Estimates, from a fitted model

For each compound: ML-estimated elastic modulus [GPa]; ML-estimated Debye temperature [K]
MgHfN2 (#166), 360 569
Cu0.26Ag0.74 (#225), 90 247
Al6P, 100 465
NbFeS4 (#136), 77 314
Mo0.9Ti0.1NbPd, 200 323
BSi, 300 909
Fe3.75Ni0.25, 190 439
N0.85Ta0.15C, 41 291
LuMn0.12Fe0.88O3, 210 438
DyWBrO4, 72 253
Zr4SiAs4C, 180 386
MnNbAl, 230 471
Ba4GaTeN3, 52 193
Co3.31Si0.69, 220 447
CrMnPt, 200 333
Zr0.08Sn0.92, 62 198